Properties predicted by machine learning for possibly hypothetical materials (not first-principles results):

When bilayer VBr2 is calculated with ML-r2SCAN+rVV10 (remark: this method failed a lab check), the work of adhesion is 0.205 J m-2.
We ran ML-r2SCAN+rVV10 on bilayer VPS4 (remark: this method failed a lab check) and found that its work of adhesion is 0.246 J m-2.